A fitted model's guesses for possibly hypothetical materials (not simulated directly).

Hf3MoN4 in Pm-3m by ML-DFT-r2SCAN -> formation energy -1.50 eV/atom